Approximate values from a learned model for known or invented materials (not calculations):

Calculations on the (11-26) surface of hexagonal TaRu7 intermetallic (space group P-6m2, No. 187) with an ML model of the study of adsorption in HSE06+D4 (starting from r²SCAN's structures) yield a S adsorption energy (HSE06+D4) of -3.23 eV.
Calculations on the (01-12) surface of rhombohedral Au1 Ge1 (space group R-3m, No. 166) with ML-RPBE yield a RPBE-calculated oxygen adsorption energy ΔE_O* of 0.61 eV.
With an ML model of the study of adsorption in HSE06 (starting from r²SCAN's structures), we obtain for the (011) surface of orthorhombic IrSi (iridium silicide) (space group Pnma, No. 62) an E_ads(H) from HSE06 of -0.58 eV.
With an ML model of the study of adsorption in HSE06+D4 (starting from r²SCAN's structures), we obtain for the (0001) surface of hexagonal Rh2Si (rhodium silicide) (space group P-62m, No. 189) a Cl adsorption energy (HSE06+D4) of -1.53 eV.
With ML-RPBE, we obtain for the (010) surface of ZrGe (space group Cmcm) a RPBE-calculated chlorine adsorption energy ΔE_Cl* of -1.75 eV.
Calculations on the (103) surface of tetragonal CaCuZnGe2 (calcium copper zinc germanide) (space group I-4m2, No. 119) with ML-r2SCAN meta-GGA yield a r2SCAN Ead(H2O) of -0.73 eV.
Calculations on the (011) surface of orthorhombic NaRh2 intermetallic (space group Pnma, No. 62) with ML-RPBE yield a RPBE-calculated hydrogen adsorption energy ΔE_H* of -0.52 eV.
Calculations on the (10-10) surface of hexagonal TbAuIn intermetallic (space group P-62m, No. 189) with ML-RPBE yield a COOH adsorption energy (RPBE) of -1.61 eV.
With an ML model of the study of adsorption in HSE06 (starting from r²SCAN's structures), we obtain for the (10-11) surface of trigonal ZrPd3Sb4 (zirconium palladium antimonide) (space group P-3m1, No. 164) a CO adsorption energy (HSE06) of -1.00 eV.
Calculations on the (110) surface of tetragonal Sb2 Si1 Zn1 (space group I-42d, No. 122) with ML-RPBE yield a RPBE-calculated hydrogen adsorption energy ΔE_H* of -0.07 eV.
Calculations on the (11-20) surface of Be3Sb2P4 (space group R3m) with an ML model of the study of adsorption in HSE06+D4 (starting from r²SCAN's structures) yield a F adsorption energy (HSE06+D4) of -1.33 eV.
Calculations on the (110) surface of NaCl-type ThSe with ML-RPBE yield a CO adsorption energy (RPBE) of -1.48 eV.
With an ML model of the study of adsorption in HSE06 (starting from r²SCAN's structures), we obtain for the (30-2) surface of C6H4AgNO2 (space group P21/c) an E_ads(H) from HSE06 of 0.25 eV.
With an ML model of the study of adsorption in HSE06+D4 (starting from r²SCAN's structures), we obtain for the (0001) surface of trigonal SrRh3Ge2 (strontium rhodium germanide) (space group P-3m1, No. 164) a HSE06-D4 adsorption energy of OH of -1.34 eV.
With an ML model of the study of adsorption in HSE06 (starting from r²SCAN's structures), we obtain for the (10-1) surface of triclinic C9H13ClN2O2 (space group P-1, No. 2) a CO adsorption energy (HSE06) of -0.06 eV.
Calculations on the (101) surface of orthorhombic O2 Ta1 Zr6 (space group Pnnm, No. 58) with ML-RPBE yield a CO adsorption energy (RPBE) of -2.93 eV.
With ML-RPBE, we obtain for the (101) surface of orthorhombic Se1 Si1 U1 (space group Pnma, No. 62) a CO adsorption energy (RPBE) of -0.88 eV.
Calculations on the (0001) surface of rhombohedral Zr5Ag2C3 (zirconium silver carbide) (space group R-3m, No. 166) with ML-RPBE yield a RPBE-calculated nitrogen adsorption energy ΔE_N* of -2.61 eV.
With an ML model of the study of adsorption in HSE06+D4 (starting from r²SCAN's structures), we obtain for the (103) surface of tetragonal RhPd5 intermetallic (space group P4/mmm, No. 123) a HSE06-D4 adsorption energy of CO of -2.28 eV.
Calculations on the (012) surface of orthorhombic TaWTe4 (tantalum tungsten telluride) (space group Pmn21, No. 31) with ML-r2SCAN meta-GGA yield an E_ads(H) from r2SCAN of -0.13 eV.
With ML-r2SCAN meta-GGA, we obtain for the (001) surface of tetragonal Li6SnGe (lithium tin germanide) (space group P4/mmm, No. 123) a r2SCAN Ead(H2O) of -0.73 eV.
With an ML model of the study of adsorption in HSE06+D4 (starting from r²SCAN+rVV10's structures), we obtain for the (110) surface of orthorhombic Rb4Ta2S11 (rubidium tantalum sulfide) (space group Pca21, No. 29) a S adsorption energy (HSE06+D4) of 0.16 eV.
With an ML model of the study of adsorption in HSE06 (starting from r²SCAN's structures), we obtain for the (110) surface of orthorhombic Mn6Fe6Co3Sn2 intermetallic (space group Amm2, No. 38) an E_ads(Cl) from HSE06 of -1.76 eV.
With ML-RPBE, we obtain for the (30-31) surface of hexagonal BaHfZn4 intermetallic (space group P6/mmm, No. 191) a CO adsorption energy (RPBE) of -1.20 eV.
Calculations on the (010) surface of As4Se4 (space group P21/c) with an ML model of the study of adsorption in HSE06+D4 (starting from r²SCAN+rVV10's structures) yield a HSE06-D4 adsorption energy of CO of -0.11 eV.
With ML-RPBE, we obtain for the (10-17) surface of rhombohedral Ti6BiN (titanium bismuth nitride) (space group R-3m, No. 166) a RPBE-calculated hydrogen adsorption energy ΔE_H* of -1.13 eV.
Calculations on the (001) surface of orthorhombic FrMgSb (francium magnesium antimonide) (space group Pnma, No. 62) with ML-RPBE yield a RPBE-calculated hydrogen adsorption energy ΔE_H* of 0.84 eV.
With ML-RPBE, we obtain for the (010) surface of orthorhombic Ba3Mn4Sn4 intermetallic (space group Immm, No. 71) an OH adsorption energy (RPBE) of -1.37 eV.
Calculations on the (111) surface of cubic ThRhCu4 intermetallic (space group F-43m, No. 216) with ML-RPBE yield a RPBE-calculated carbon adsorption energy ΔE_C* of 2.75 eV.
Calculations on the (110) surface of BaSiAs2 (space group I-42d) with an ML model of the study of adsorption in HSE06+D4 (starting from r²SCAN's structures) yield an O adsorption energy (HSE06+D4) of -0.88 eV.
Calculations on the (110) surface of monoclinic La1 Rb1 S1 Te1 (space group P21/c, No. 14) with an ML model of the study of adsorption in HSE06+D4 (starting from r²SCAN+rVV10's structures) yield a S adsorption energy (HSE06+D4) of -0.41 eV.
Calculations on the (111) surface of cubic TiRhCuZn intermetallic (space group F-43m, No. 216) with an ML model of the study of adsorption in HSE06+D4 (starting from r²SCAN's structures) yield a H adsorption energy (HSE06+D4) of -0.74 eV.